Within ML-DFT-r2SCAN, ZrBi2 in I4/mcm is found to have a resistivity ρ at 300 K of 50 μΩ-cm.
Within ML-DFT-r2SCAN, YAu5Al2 in Immm is found to have a resistivity ρ at 300 K of 21 μΩ-cm.
Within ML-DFT-r2SCAN, Nb4CoGa in P-1, no. 2 is found to have a resistivity ρ at 300 K of 110 μΩ-cm.
Within ML-DFT-PBEsol, Y3Zr3MnGe10Ir in P63/mcm, no. 193 is found to have a resistivity ρ at 300 K of 69 μΩ-cm.